Estimates for ideal, clean interfaces

Task: estimate the ML-predicted r2SCAN+rVV10 result for a Ni₂In₃(0001) [P-3m1]/NiTiO₃(0001) [R-3] junction (remark: this method failed a lab check: work of separation).
Answer: work of separation W_sep 1.3 J m-2